{"compound": "1L-SnO/TiS2 interface", "method": "ML-r²SCAN+rVV10 with HSE06 band edges", "remark": "this method failed a lab check", "electron barrier height [eV]": 3.22}
{"compound": "NSiTe", "space_group": "Pbca", "system": "Si vacancy, in the growth that favours it most", "method": "ML-r²SCAN with HSE06 band edges", "remark": "further charges may be stable", "formation energy (EF = Eg/2) [eV]": 3.68}
{"compound": "CaPtCuGa2", "space_group": "P4/nmm", "method": "ML-DFT (PBEsol)", "predicted VBM–CBM gap [eV]": 0.00}
{"compound": "tetragonal calcium molybdenum oxide", "space_group": "I41/a", "system": "Er incorporated on the Ca sublattice, under the most favorable growth conditions for the defect", "method": "ML-r²SCAN with HSE06 band edges", "remark": "further charges may be stable", "formation energy (EF = Eg/2) [eV]": -1.18}
{"compound": "interface of KNbO3 with K0.5Ag0.5Nb0.75Sb0.25O3, coherently strained to (001)-oriented K0.5Ag0.5Nb0.75Sb0.25O3", "method": "an ML model of a dielectric-dependent hybrid + SOC", "remark": "this method failed a lab check", "conduction-band edge of K0.5Ag0.5Nb0.75Sb0.25O3 above that of KNbO3 [eV]": 0.11}
{"compound": "Si(001) with a MgRh overlayer, with O segregated at the interface", "method": "ML-r²SCAN with HSE06 band edges", "remark": "this method failed a lab check", "electron barrier height [eV]": 0.58}
{"compound": "monoclinic Ta6Ru5Pd", "space_group": "Cc", "method": "ML-hybrid DFT (HSE06)", "predicted VBM–CBM gap [eV]": 0.00}
{"compound": "Se solute in Cu at 900 K", "method": "ML-DFT (r2SCAN)", "intergranular segregation free energy [eV]": -0.78}
{"compound": "P-3m1 La2O3(0001) deposited on Cmcm La3TaO7(001)", "method": "ML-r²SCAN+rVV10 with HSE06 band edges", "valence-band edge of La2O3 above that of La3TaO7 [eV]": -0.02}
{"compound": "tetragonal Rb2HgCdP2", "space_group": "P-4m2", "method": "ML-r²SCAN+rVV10", "electron band mass [m₀]": 0.115}
{"compound": "monoclinic Ca2Pd2Ga", "space_group": "C2/c", "system": "neutral Ca vacancy, Ca-rich regime", "method": "ML-DFT (r2SCAN)", "defect formation enthalpy ΔHf [eV]": 2.36}
{"compound": "orthorhombic CaErPt2In4", "space_group": "Amm2", "method": "ML-DFT (r2SCAN)", "free-carrier plasma frequency [eV]": 4.28}
{"compound": "cubic MgZrRhPd", "space_group": "F-43m", "method": "ML-DFT (r2SCAN)", "heat of formation [eV per atom]": -0.75}
{"compound": "a-SiO2/a-HfO2 interface with Sr–Ce oxide interlayer (cation ratio 75:25)", "method": "ML-DFT (r2SCAN)", "remark": "a learned potential made the glass; this method failed a lab check; the HfO2 is largely crystalline", "threshold voltage shift [V]": -0.912}
{"compound": "cubic barium metastannate", "space_group": "Pm-3m", "system": "H in an interstitial position", "method": "ML-hybrid DFT (HSE06)", "remark": "further charges may be stable", "charge-state transition level (+/0) referenced to the VBM [eV]": 2.53}
{"compound": "trigonal Rb2W3Se9(TeSe3)", "space_group": "P31c", "system": "calculated at 300 K", "method": "ML-DFT (r2SCAN)", "lattice thermal conductivity κ_pure of isotopically pure material [W m⁻¹ K⁻¹]": 0.49}
{"compound": "β-Ga2O3(001) with a ScNiGa2 overlayer", "method": "ML-DFT (r2SCAN)", "γ_int [J/m2]": -0.55}
{"compound": "La3CoAlS7", "space_group": "P63", "system": "La on Co's site", "method": "ML-hybrid DFT (HSE06)", "remark": "further charges may be stable", "charge-state transition level (0/−) referenced to the VBM [eV]": 2.25}
{"compound": "glassy 74La2O3-26Ta2O5 (mol%)", "method": "ML-DFT (r2SCAN)", "remark": "a learned potential made the glass", "formation energy E_f [eV per atom]": -3.36}
{"compound": "tetragonal Ca2TiIr3Ge4", "space_group": "P-4m2", "system": "Ir_Ti–Ti_Ir double antisite, charge: 0", "method": "ML-DFT (r2SCAN)", "total energy change on exchanging the positions of two nearby atoms [eV]": 0.11}
{"compound": "Ta3In2P2N2", "space_group": "P3m1", "method": "ML-r²SCAN+rVV10", "incompressibility [GPa]": 118}
{"compound": "triclinic C18H14F4I2N2S2", "space_group": "P-1", "method": "ML-r²SCAN+rVV10", "hole mass [m₀]": 6.3}
{"compound": "Pt3Ni on amorphous ZrO2", "method": "ML-DFT (r2SCAN)", "remark": "a learned potential made the glass", "work of separation W_sep without relaxation [J/m2]": 1.71}
{"compound": "orthorhombic LaNiSi3", "space_group": "Cmmm", "system": "(1 3 0) facet", "method": "ML-DFT (r2SCAN)", "E_ads of CH3 (r2SCAN) [eV]": 0.26}